Estimates for ideal, clean interfaces

* YGe (010)/SrAgP (0001) interface: ML-estimated r²SCAN+rVV10 (remark: this method failed a lab check: work of separation) work of separation 1.69 J/m²
* Bi₂Ir₂O₇ (100)/TaC (100) interface: ML-estimated r²SCAN+rVV10 work of separation 1.97 J/m²
* Pt₆Si₅ (001)/CaSnF₆ (011̄2) interface: ML-estimated r²SCAN+rVV10 (remark: this method failed a lab check: work of separation) work of separation 0.59 J/m²
* SrO (100)/FeSe₂ (010) interface: ML-estimated r²SCAN+rVV10 work of separation 0.49 J/m²
* Cu (100)/Po (100) interface: ML-estimated r²SCAN+rVV10 work of separation 1.53 J/m²
* Pm-3m SmRh(100) on I4/mmm In(101): ML-estimated r²SCAN+rVV10 work of separation 2.91 J/m²
* Ag (100)/TaSi₂ (101̄0) interface: ML-estimated r²SCAN+rVV10 work of separation 2.2 J/m²
* Pnma CoB(001) on R-3m RbYS2(0001): ML-estimated r²SCAN+rVV10 (remark: this method failed a lab check: work of separation) work of separation 0.42 J/m²
* Fm-3m Li2S(111) on P63/mmc BN(0001): ML-estimated r²SCAN+rVV10 work of separation 0.25 J/m²
* CuAl₂ (110)/MnPt (101) interface: ML-estimated r²SCAN+rVV10 work of separation 3.28 J/m²
* OsAl₂ (001)/Zr₃GeO₈ (001) interface: ML-estimated r²SCAN+rVV10 work of separation 2.27 J/m²
* PdHg (110)/Zn (0001) interface: ML-estimated r²SCAN+rVV10 work of separation 1.67 J/m²
* Rh (110)/InAs (110) interface: ML-estimated r²SCAN+rVV10 (remark: this method failed a lab check: work of separation) work of separation 2.77 J/m²
* NbB₂ (101̄1)/BaMg₂As₂ (0001) interface: ML-estimated r²SCAN+rVV10 (remark: this method failed a lab check: work of separation) work of separation 1.25 J/m²
* HfB₂ (101̄1)/SrTa₂O₆ (100) interface: ML-estimated r²SCAN+rVV10 (remark: this method failed a lab check: work of separation) work of separation 1.19 J/m²
* TiSi (001)/NbGa₃ (101) interface: ML-estimated r²SCAN+rVV10 work of separation 3.01 J/m²